Surrogate-model predictions

ML-predicted r2SCAN gives Ta on La moving with a neighbouring V_La, q = -1 in La2O3 (P-3m1) (hexagonal) a migration barrier of 2.1 eV.
ML-predicted r2SCAN predicts that mobile interstitial Sn, q = +2 in Al2O3 (R-3c) (corundum) has a migration barrier of 2.49 eV.
ML-predicted r2SCAN predicts that Mn migration by the interstitial mechanism in HfSiO4 (I41/amd) (zircon-type, charge +2) has a kinetic barrier to long-range diffusion of 0.37 eV.
surrogate r2SCAN gives interstitial Ru atoms [+4] in HfO2 (monoclinic) a migration barrier of 3.18 eV.
estimated HSE06 predicts that Al migration by the interstitial mechanism in Cu2O (Pn-3m) (cuprite, charge +3) has a migration barrier of 0.74 eV.
surrogate HSE06 predicts that interstitial potassium diffusion in BN (F-43m) (zinc-blende, charge +1) has a migration barrier of 1.76 eV.
ML-predicted r2SCAN gives Re_N + V_N complex in TaN (WC-type) a diffusion barrier of 4.87 eV.
ML-r2SCAN predicts that interstitial Fe in charge state 0 in InGaZnO4 (ordered crystalline) has a migration enthalpy of 0.52 eV.
ML-r2SCAN predicts that Fe(i) carrying total charge +2 in Ge (Fd-3m) (diamond-cubic) has a hopping barrier for long-range diffusion of 0.44 eV.
ML-estimated r2SCAN gives interstitial Ga diffusion in CaF2 (Fm-3m) (fluorite-type, charge +3) a hopping barrier for long-range diffusion of 1.93 eV.
ML-estimated r2SCAN predicts that the +2 state of the Ge interstitial in SnO2 (P42/mnm) (rutile) has a hopping barrier for long-range diffusion of 0.82 eV.
ML-predicted HSE06 predicts that interstitial Ti atoms in charge state +1 in rhombohedral YOF has a migration barrier of 1.89 eV.
ML-HSE06 predicts that the C_O–V_O complex with charge +2 in ZrO2 (monoclinic) has an energy barrier for diffusion (excluding formation) of 2.19 eV.
surrogate r2SCAN predicts that the +2 state of C atom at an interstitial site in silicon has an activation energy for migration of 0.79 eV.
estimated HSE06 predicts that the interstitial Ni atom with charge +2 in SiC (4H) has a diffusion barrier of 2.27 eV.
estimated r2SCAN gives W atom at an interstitial site, q = +2 in ZnTe (zinc-blende) an activation energy for migration of 1.19 eV.
ML-predicted r2SCAN gives Sr atom at an interstitial site carrying total charge +2 in wurtzite AlN a migration barrier of 1.19 eV.
surrogate r2SCAN gives Mo_int, q = +1 in wurtzite GaN an energy barrier for diffusion (excluding formation) of 1.44 eV.
ML-r2SCAN gives interstitially diffusing Co, q = +2 in Y3Al5O12 (Ia-3d) (garnet) a long-range migration barrier of 0.66 eV.
ML-predicted HSE06 gives interstitially diffusing Ru in the +2 charge state in ZnSe (F-43m) (zinc-blende) a diffusion barrier of 1.18 eV.
ML-estimated HSE06 predicts that Br(i) with charge +3 in Sc2O3 (Ia-3) (bixbyite) has a diffusion barrier of 1.95 eV.
estimated r2SCAN gives vacancy-mediated Ag_Ti (V_Ti partner) in TiC (rock-salt) a rate-limiting migration barrier of 4.96 eV.
ML-predicted r2SCAN gives Ag interstitial in the +2 charge state in Ga2O3 (β-phase) a migration enthalpy of 0.3 eV.
ML-HSE06 gives silver hopping via vacancies in GeO2 (P42/mnm) (rutile, on Ge's site, paired with a vacancy of Ge, charge -6) a migration barrier of 2.41 eV.
ML-predicted r2SCAN gives the interstitial Ti atom carrying total charge +3 in Si3N4 (P63/m) (β-phase) a migration energy of 0.74 eV.
ML-estimated r2SCAN gives P-site F with an adjacent P vacancy carrying total charge +3 in GaP (zinc-blende) a migration barrier of 2.5 eV.
ML-estimated r2SCAN predicts that Ta_int in charge state +5 in YF3 (Pnma) (orthorhombic) has a migration energy of 2.62 eV.
surrogate r2SCAN gives Zr on the Zn site paired with a Zn vacancy carrying total charge 0 in wurtzite ZnO a migration barrier of 1.41 eV.
surrogate r2SCAN predicts that interstitial N in the -3 charge state in AlAs (F-43m) (zinc-blende) has an activation energy for migration of 1.6 eV.
ML-r2SCAN predicts that the Nb interstitial in the +2 charge state in WSe2 (P63/mmc) (bulk 2H) has a diffusion barrier of 1.68 eV.
estimated HSE06 gives Mg_int in charge state 0 in SiGe, ordered as zinc blende (the real alloy is random) a migration barrier of 1.43 eV.
estimated HSE06 predicts that mobile interstitial S in the -2 charge state in SnO (P4/nmm) (tetragonal) has a migration energy of 0.47 eV.